Estimates for ideal, clean interfaces

{"compound": "IrGe(001) [Pnma] on a LiF(100) [Fm-3m] substrate", "method": "ML-r2SCAN+rVV10", "remark": "this method failed a lab check: work of separation", "work per unit area to separate the interface into two free surfaces [J m⁻²]": 0.4}
{"compound": "HfB2(11-20) [P6/mmm] on an AlGa3N4(010) [Cm] [wurtzite (11-20)] substrate", "method": "ML-r2SCAN+rVV10", "remark": "this method failed a lab check: work of separation", "work per unit area to separate the interface into two free surfaces [J m⁻²]": 2.8}
{"compound": "Fm-3m Pd(111) on Fm-3m Ag(111)", "method": "ML-r2SCAN+rVV10", "work per unit area to separate the interface into two free surfaces [J m⁻²]": 3}
{"compound": "P21/c MoO2(100) on P6/mmm YCu5(0001)", "method": "ML-r2SCAN+rVV10", "work per unit area to separate the interface into two free surfaces [J m⁻²]": 2.2}
{"compound": "P63/mmc Ti(0001) on P63mc ZnS(0001)A", "method": "ML-r2SCAN+rVV10", "remark": "this method failed a lab check: work of separation", "work per unit area to separate the interface into two free surfaces [J m⁻²]": 2.5}
{"compound": "Ga(010) on MgSiN2(100) (β-NaFeO2 structure)", "method": "ML-r2SCAN+rVV10", "remark": "this method failed its lab check", "reversible work per unit area to separate the interface into two free surfaces [J m⁻²]": 1.9}
{"compound": "Pm-3m VRh3(111) on P-6m2 ZrTe(10-10)", "method": "ML-r2SCAN+rVV10", "work per unit area to separate the interface into two free surfaces [J m⁻²]": 1.9}
{"compound": "CoSi(100) [P2_13] on a W(100) [Im-3m] substrate", "method": "ML-r2SCAN+rVV10", "work per unit area to separate the interface into two free surfaces [J m⁻²]": 5.2}